Task: estimate the ML-r²SCAN+rVV10 result for In3O2F5 in P2/c.
Answer: hole eff. mass 5.6 m0

Task: estimate the ML-r²SCAN+rVV10, without spin-orbit coupling, averaged at 300 K, over all directions result for LiCl in Fm-3m.
Answer: avg. mh* 1.74 m0

Task: estimate the ML-DFT (r2SCAN) result for Y4AgAu3S8 in Pbcm.
Answer: hole eff. mass 1.04 m0

Q: What does ML-DFT (r2SCAN) give for W4O4Se3 in Amm2?
A: The hole eff. mass is 0.80 m0.